Learned estimates of DFT results (not first-principles results).

ML-r2SCAN predicts that amorphous W56Mo36Al8 (remark: a learned potential made the glass) has a volumetric mass density of 14.46 g/cm³.

ML-r2SCAN gives Mn0.71P0.18B0.11 glass (remark: a learned potential made the glass) a volumetric mass density of 5.85 g/cm³.

ML-r2SCAN+rVV10 gives amorphous Ga40Zn33Al27 oxide (remark: a learned potential made the glass) a volumetric mass density of 4.67 g/cm³.

ML-r2SCAN+rVV10 predicts that aluminum boron oxynitride glass (Al0.68B0.32O0.673N0.551) (remark: a learned potential made the glass) has a volumetric mass density of 2.82 g/cm³.

ML-r2SCAN+rVV10 gives amorphous Si72Hf18B10 oxide (remark: a learned potential made the glass) a volumetric mass density of 3.26 g/cm³.

ML-r2SCAN+rVV10 predicts that amorphous Sb11Te51Se38 (remark: a learned potential made the glass) has a volumetric mass density of 5.38 g/cm³.

ML-r2SCAN+rVV10 gives germanium lanthanum silicon zirconium oxynitride glass (Ge0.49La0.25Si0.15Zr0.11O1.141N0.489) (remark: a learned potential made the glass) a volumetric mass density of 5.03 g/cm³.

ML-r2SCAN+rVV10 predicts that Ta0.71W0.24Ti0.05Ox glass (remark: a learned potential made the glass) has a volumetric mass density of 6.72 g/cm³.

ML-r2SCAN predicts that Ca0.54Zr0.33B0.09Cu0.04 glass (remark: a learned potential made the glass) has a volumetric mass density of 2.84 g/cm³.

ML-r2SCAN+rVV10 gives amorphous Pt67Al33 oxide (remark: a learned potential made the glass) a volumetric mass density of 6.67 g/cm³.

ML-r2SCAN gives Fe0.82Co0.1Ta0.08 glass (remark: a learned potential made the glass) a volumetric mass density of 8.87 g/cm³.

ML-r2SCAN gives Al0.86B0.09Si0.05 glass (remark: a learned potential made the glass) a volumetric mass density of 3.45 g/cm³.

ML-r2SCAN predicts that Si0.54Cu0.38Mo0.08 glass (remark: a learned potential made the glass) has a volumetric mass density of 5.58 g/cm³.

ML-r2SCAN+rVV10 predicts that hafnium lanthanum oxynitride glass (Hf0.61La0.39O0.571N0.822) (remark: a learned potential made the glass) has a volumetric mass density of 8.29 g/cm³.

ML-r2SCAN+rVV10 predicts that zirconium lanthanum oxynitride glass (Zr0.6La0.4O1.377N0.282) (remark: a learned potential made the glass) has a volumetric mass density of 5.79 g/cm³.

ML-r2SCAN+rVV10 predicts that Ge0.36In0.32Se0.32 glass (remark: a learned potential made the glass) has a volumetric mass density of 5.63 g/cm³.